amorphous zirconium lanthanum strontium oxynitride (La/(Zr+La+Sr) = 0.13, Sr/(Zr+La+Sr) = 0.06, N/(N+O) = 0.5) was studied in ML-r²SCAN (remark: a learned potential made the glass), where its total dielectric constant (electronic + ionic) equals 28.
amorphous tin boron oxynitride (B/(Sn+B) = 0.45, N/(N+O) = 0.46) was studied in ML-r²SCAN (remark: a learned potential made the glass), where its total dielectric constant (electronic + ionic) equals 16.